A fitted model's guesses for possibly hypothetical materials.

Calculations on Sc₅In₄Pt₄Rh in Pm, #6 with ML-DFT (r2SCAN) yield an interband ε_2 at 2 eV of 17.9.

Calculations on Y₄PtPTe₂ in P2/m, #10 with ML-DFT (r2SCAN) yield an interband ε_2 at 2 eV of 3.74.

With ML-DFT (r2SCAN), we obtain for La₃Ir₂In₂ in C2/m, #12 an interband ε_2 at 2 eV of 15.6.

With ML-DFT (r2SCAN), we obtain for CaIrSn in P4/nmm an interband ε_2 at 2 eV of 16.4.

Calculations on Ni₃SeIn₂ in Im-3m, #229 with ML-DFT (r2SCAN) yield an interband ε_2 at 2 eV of 15.2.

With ML-DFT (r2SCAN), we obtain for S₂AuAl₃ in R-3m, #166 an interband ε_2 at 2 eV of 9.2.

With ML-DFT (r2SCAN), we obtain for Mg₁₉Ag₁₂Pd₃Rh₆ in P1, #1 an interband ε_2 at 2 eV of 10.9.

Calculations on HfTaFeIr in F-43m, #216 with ML-DFT (r2SCAN) yield an interband ε_2 at 2 eV of 19.8.

With ML-DFT (r2SCAN), we obtain for AcLa2SnGe2RuC in P4/mmm an interband ε_2 at 2 eV of 16.1.

With ML-DFT (r2SCAN), we obtain for Mg₃In₂Ba₄ in C2/m, #12 an interband ε_2 at 2 eV of 13.6.

With ML-DFT (r2SCAN), we obtain for Y₂Zn₃Ga₅ in Cmc2₁, #36 an interband ε_2 at 2 eV of 31.4.

With ML-DFT (r2SCAN), we obtain for Ca10Mg3In3Fe4Ag2 in Amm2 an interband ε_2 at 2 eV of 12.3.